Within ML-r2SCAN+rVV10 with HSE06 band edges, the point defect Hf_{La} in La2Se3 (Pnma) (in the growth that favours it most) (remark: further charges may be stable) is found to have an E_form at the VBM (q = +2) of 0.4 eV.
The point defect v_{Hg} in HgSe (P3_221) (in the growth that favours it most) was studied in ML-r2SCAN+rVV10 with HSE06 band edges (remark: further charges may be stable), where its E_form at the VBM (q = +2) equals 0.6 eV.